Estimates, from a fitted model

compound | ML-estimated highest phonon frequency [THz]
Cu3GaS4 = 10.6
SrV2O5 = 28.7
K2PtGe2 = 10.7
KBrCl6 = 12.3
Tb0.03Nd0.97NiO3 = 17.4
CuMoSe4 = 10.1
YbSi6 = 14.2
Nd3Ge2Au2 = 5.55
rhodium dinitride = 28.6
Fe0.7Co0.3Sb2S4 = 11.1
Sm0.04Dy0.96Se = 5.80
Rb3CrCl8 = 10.7
SrIr0.6Pt0.4O3 = 20.2
Na4Cd2Sn2HgSb6 = 5.50
SrGaH5 = 56.7
Ce0.98La0.02Si2 (I41/amd) = 12.4